# Learned estimates of DFT results for known or invented materials

According to ML-r2SCAN with HSE06 band edges, the gold interstitial (Au_i) in BaSc2Si3O10 [No. 11] (in the growth that favours it most) (remark: further charges may be stable) has a formation energy with Fermi level in mid gap of 4.01 eV.
At the ML-r2SCAN+rVV10 level, the (114) face of ScZrPt2SbTe [No. 115] shows an ionization energy of 4.05 eV.
According to ML-r2SCAN and r2SCAN+rVV10, YS2 [Cm] has an electronic permittivity of 6.92.
At the ML-hybrid DFT (HSE06) level, amorphous SiO2-Sc2O3 (25.8 mol% Sc2O3, balance SiO2) (remark: a learned potential made the glass) shows an estimated gap with tail states of 5.59 eV.
According to ML-r2SCAN+rVV10, Y3TcMo4As10 [No. 62] has a plasma frequency of 1.54 eV.
According to ML-DFT (r2SCAN), the (010) face of TmPdGe [No. 44] has a surface energy of 1.56 J/m².
According to ML-r2SCAN+rVV10 with HSE06 band edges, a film of SmRh (111) [Pm-3m] on LiO (0001) [P6_3/mmc] (remark: this method failed a lab check; 4f levels left out) has an electron barrier of 1.88 eV.
At the ML-r2SCAN+rVV10 with HSE06 band edges level, a BaS3 (100) [P-42_1m]/IrF3 (0001) [R-3c] heterostructure shows a valence offset (film less substrate) of 0.37 eV.
According to ML-DFT (r2SCAN), the (011) face of Ca2OTe [No. 63] has an ionization energy of 4.41 eV.
At the ML-DFT (r2SCAN) level, LuMgAu2As2 [No. 115] shows an estimated band gap of 0.00 eV.
At the ML-r2SCAN+rVV10 level, the (10-3) face of SmPtGeBr7 [No. 11] (from the bulk band edges) (remark: 4f levels left out) shows an ionization energy of 6.43 eV.
According to ML-r2SCAN with HSE06 band edges, chlorine on the oxygen site (Cl_O) in CaZrGeO5 [No. 2] (remark: further charges may be stable) has a transition level above valence band (+1/0) of 4.43 eV.
At the ML-HSE06+SOC level, In0.3125Ga0.6875As/In0.25Al0.75P on GaAs(001) (remark: this method failed a lab check) shows a hole barrier from the first layer into the second of 0.95 eV.
At the ML-r2SCAN+rVV10 level, Sr2Ac2Bi3 [No. 199] shows an estimated band gap of 0.00 eV.
According to ML-DFT (r2SCAN), amorphous La0.44Si0.42Al0.14OxNy (N/(N+O) = 0.66) (remark: a learned potential made the glass) has a static dielectric constant of 18.3.
According to ML-DFT (r2SCAN), Ba8InGe2 [No. 12] has a shear modulus of 9.1 GPa.